Estimated by a model fitted to DFT

| Formula | Space group | System | Theory | Remark | Result |
|---|---|---|---|---|---|
| baddeleyite (zirconium oxide) | - | In_Zr-Si_Zr pair | ML-HSE06 hybrid DFT | shallow levels aren't counted | ε(-/0) − E_v 0.98 eV |
| zinc(II) oxide | - | Y_Zn-H_i pair | surrogate HSE06 hybrid DFT | shallow levels aren't counted | ε(0/2+) − E_v 2.45 eV |
| C-type yttrium(III) oxide | - | Be_Y-Na_i pair | surrogate HSE06 hybrid DFT | shallow levels aren't counted | ε(0/+) − E_v 1 eV |
| diamond cubic Si | Fd-3m | interstitial Cl next to interstitial Co | ML-estimated HSE06 hybrid DFT | shallow levels aren't counted | ε(0/+) − E_v 0.67 eV |
| α-aluminium oxide | R-3c, #167 | C_O-Sn_Al pair | ML-HSE06 hybrid DFT | shallow levels aren't counted | ε(5+/7+) − E_v 0.21 eV |
| cubic indium sesquioxide | - | F_O-Mn_i pair | ML-estimated HSE06 hybrid DFT | shallow levels aren't counted | ε(+/2+) − E_v 2.1 eV |
| cubic diamond (carbon) | - | In_C-Vac_C pair | ML-predicted HSE06 hybrid DFT | shallow levels aren't counted | ε(3-/2-) − E_v 4.32 eV |
| orthorhombic disilicon dinitride oxide | Cmc2_1, #36 | N_O-Nb_Si pair | ML-HSE06 hybrid DFT | shallow levels aren't counted | ε(0/+) − E_v 0.81 eV |
| α-quartz silicon dioxide | P3_221, #154 | F_O-Sr_Si pair | estimated HSE06 hybrid DFT | shallow levels aren't counted | ε(+/2+) − E_v 0.48 eV |
| magnesia | - | In_Mg-La_Mg pair | estimated HSE06 hybrid DFT | shallow levels aren't counted | ε(+/2+) − E_v 5.58 eV |
| m-hafnium dioxide | - | Li_Hf-Ta_Hf pair | surrogate HSE06 hybrid DFT | shallow levels aren't counted | ε(3-/2-) − E_v 5.27 eV |
| β-Ga2O3 | C2/m | Sb on Ga's site next to interstitial Be | surrogate HSE06 hybrid DFT | shallow levels aren't counted | ε(0/2+) − E_v 3.93 eV |
| cubic boron nitride | - | P_N-O_i pair | surrogate HSE06 hybrid DFT | shallow levels aren't counted | ε(0/+) − E_v 1.17 eV |
| rutile SnO2 | P42/mnm | F on O's site next to Te on O's site | ML-HSE06 hybrid DFT | shallow levels aren't counted | ε(+/3+) − E_v 0.85 eV |
| tetragonal hafnium orthosilicate | I4_1/amd, #141 | P_Si-Ni_i pair | surrogate HSE06 hybrid DFT | shallow levels aren't counted | ε(+/2+) − E_v 2.85 eV |
| germanium | - | C_i-Fe_i pair | surrogate HSE06 hybrid DFT | shallow levels aren't counted | ε(0/+) − E_v 0.18 eV |